According to ML-DFT-r2SCAN, Ni6TaSi (nickel tantalum silicide) (P4/mmm) has an absorption of a small sphere in water (700 to 1350 nm) of 2.5 μm²/μm³.
At the ML-r²SCAN+rVV10 level, SiIrS4 (C2/m) shows an absorption of a small sphere in water (700 to 1350 nm) of 9 μm²/μm³.
According to ML-DFT-r2SCAN, HfMg2Pt intermetallic (I4/mmm) has an absorption of a small sphere in water (700 to 1350 nm) of 4.9 μm²/μm³.
According to ML-DFT-r2SCAN, Sc2RuCu2 intermetallic (I4/mmm) has an absorption of a small sphere in water (700 to 1350 nm) of 6.0 μm²/μm³.
According to ML-DFT-r2SCAN, Au2Zn9Si (P4/mmm) has an absorption of a small sphere in water (700 to 1350 nm) of 1.3 μm²/μm³.
At the ML-DFT-r2SCAN level, Y2In2Ga2AsPd9 (I4mm) shows an absorption of a small sphere in water (700 to 1350 nm) of 5.2 μm²/μm³.
According to ML-DFT-r2SCAN, CuNi7 intermetallic (I4/mmm) has an absorption of a small sphere in water (700 to 1350 nm) of 3.3 μm²/μm³.
According to ML-DFT-r2SCAN, YIn3 intermetallic (I4/mmm) has an absorption of a small sphere in water (700 to 1350 nm) of 3.3 μm²/μm³.
At the ML-DFT-r2SCAN level, ScPdAgAl intermetallic (F-43m) shows an absorption of a small sphere in water (700 to 1350 nm) of 5.4 μm²/μm³.
At the ML-r²SCAN+U level, BaTmMn2O5 (barium thulium manganese oxide) (P4/mmm) shows an absorption of a small sphere in water (700 to 1350 nm) of 14 μm²/μm³.
According to ML-DFT-r2SCAN, HoCu6Ge6 (P6/mmm) has an absorption of a small sphere in water (700 to 1350 nm) of 3.4 μm²/μm³.
According to ML-DFT-r2SCAN, WPdRuSn intermetallic (Pmmm) has an absorption of a small sphere in water (700 to 1350 nm) of 4.4 μm²/μm³.